Surrogate-model predictions

Crystal	Space group	Case	Method	Result
diamond	-	Re at a C site next to a C atom at an interstitial site	ML-HSE06	pair binding energy (Re_C(0) + C_i(-1) → Re_C–C_i(-1)) 6.18 eV
wurtzite AlN	P63mc	Ba on the Al site paired with a Br_N substitution	estimated HSE06	binding energy (positive if they attract) (Ba_Al(-1) + Br_N(0) → Ba_Al–Br_N(-1)) 0.73 eV
silicon	-	Cr_i defect and interstitial Na on neighbouring sites	surrogate HSE06	binding energy for all-neutral constituents 0.3 eV
InGaZnO4	P2/m	Zn_Ga substitutional defect and Ag on the Ga sublattice side by side, an ordered alloy	estimated HSE06	complex binding energy, Ag_Ga(0) + Zn_Ga(0) → Ag_Ga–Zn_Ga(0) 0.45 eV
monoclinic ZrO2	P21/c	complex of tantalum on the zirconium site and a sodium atom at an interstitial site	estimated HSE06	neutral-state association energy 0.33 eV
hexagonal GaN	-	nearest-neighbour configuration of one B atom in place of a host Ga atom and a single B atom replacing Ga	ML-predicted HSE06	binding energy in the neutral charge state -0.05 eV
4H-SiC	-	interstitial O beside Ag substituting for Si	estimated HSE06	pair binding energy for a Fermi level at the valence band's top 1 eV
beta-Ga2O3	-	Br_O substitutional defect as a nearest neighbour of an interstitial O atom	ML-HSE06	binding energy for Br_O(+1) + O_i(0) → Br_O–O_i(+1) 0 eV